Machine-learning estimates for known or invented materials (not first-principles results)

ML-r²SCAN+rVV10 with HSE06 band edges run on ZrSiSe/GaSe monolayer junction (remark: this method failed a lab check) finished: electron barrier = 1.60 eV
ML-r²SCAN+rVV10 with HSE06 band edges run on monolayer PtSe2 on Sc(0001) (remark: this method failed a lab check) finished: electron barrier = 1.38 eV
ML-r²SCAN+rVV10 with HSE06 band edges run on Co (10-10)/SnS2 monolayer junction (remark: this method failed a lab check) finished: electron barrier = 0.72 eV
ML-r²SCAN+rVV10 with HSE06 band edges run on monolayer WSSe (Se side down) on Cu3Au(111) (remark: this method failed a lab check) finished: electron barrier = 0.91 eV
ML-r²SCAN+rVV10 with HSE06 band edges run on PtTe/PdS2 monolayer junction (remark: this method failed a lab check) finished: electron barrier = 0.83 eV
ML-r²SCAN+rVV10 with HSE06 band edges run on RhTe2/WSe2 monolayer junction (remark: this method failed a lab check) finished: electron barrier = 1.26 eV
ML-r²SCAN+rVV10 with HSE06 band edges run on monolayer arsenene on VTe2 (remark: this method failed a lab check) finished: electron barrier = 1.19 eV
ML-r²SCAN+rVV10 with HSE06 band edges run on monolayer SnSe on HfTe2 (remark: this method failed a lab check) finished: electron barrier = 1.44 eV
ML-r²SCAN+rVV10 with HSE06 band edges run on CuZn (110)/MoTe2 monolayer junction (remark: this method failed a lab check) finished: electron barrier = 0.49 eV
ML-r²SCAN+rVV10 with HSE06 band edges run on PdBi2/PtTe2 monolayer junction (remark: this method failed a lab check) finished: electron barrier = 0.54 eV
ML-r²SCAN+rVV10 with HSE06 band edges run on Sb (01-12)/α-In2Se3 monolayer (octahedral In down) junction (remark: this method failed a lab check) finished: electron barrier = -0.41 eV
ML-r²SCAN+rVV10 with HSE06 band edges run on Al (111)/SnSe monolayer junction (remark: this method failed a lab check) finished: electron barrier = 0.62 eV
ML-r²SCAN+rVV10 with HSE06 band edges run on Cd (10-10)/ZrSe2 monolayer junction (remark: this method failed a lab check) finished: electron barrier = 0.23 eV
ML-r²SCAN+rVV10 with HSE06 band edges run on Ru (11-20)/SnSe2 monolayer junction (remark: this method failed a lab check) finished: electron barrier = 0.32 eV
ML-r²SCAN+rVV10 with HSE06 band edges run on Os (10-10)/GaTe monolayer junction (remark: this method failed a lab check) finished: electron barrier = 0.85 eV
ML-r²SCAN+rVV10 with HSE06 band edges run on monolayer Sb2Te3 on NiAl(110) (remark: this method failed a lab check) finished: electron barrier = -0.26 eV